Estimated by a model fitted to DFT

{"formula": "Pm-3m PrB6(111) on Fd-3m Mg2GeO4(111)", "xc": "estimated r²SCAN+rVV10", "remark": "this method failed a lab check: work of separation", "work of separation per unit area [J/m²]": 2.03}
{"formula": "MAX-phase Zr₂InN (10-10)/rhombohedral Pd₂₀Te₇ (11-20) interface", "xc": "estimated r²SCAN+rVV10", "work of separation per unit area [J/m²]": 2.4}
{"formula": "Fd-3m Bi2Ru2O7(100) on F-43m ZnS(110)", "xc": "estimated r²SCAN+rVV10", "remark": "this method failed a lab check: work of separation", "work of separation per unit area [J/m²]": 0.85}
{"formula": "tetragonal CoSn₂ (100)/fluorite-type PrH₂ (110) interface", "xc": "estimated r²SCAN+rVV10", "work of separation per unit area [J/m²]": 1.42}
{"formula": "rhombohedral NiS (11-20)/orthorhombic YSi (010) interface", "xc": "estimated r²SCAN+rVV10", "work of separation per unit area [J/m²]": 2.46}
{"formula": "hexagonal Zn (10-10)/hexagonal Ru (10-11) interface", "xc": "estimated r²SCAN+rVV10", "work of separation per unit area [J/m²]": 4.3}
{"formula": "bcc Ta (111)/orthorhombic Pb₂OClF (010) interface", "xc": "estimated r²SCAN+rVV10", "remark": "this method failed a lab check: work of separation", "work of separation per unit area [J/m²]": 1.04}
{"formula": "cubic ZrMo₂ (100)/cubic PdCu₃ (100) interface", "xc": "estimated r²SCAN+rVV10", "work of separation per unit area [J/m²]": 3.96}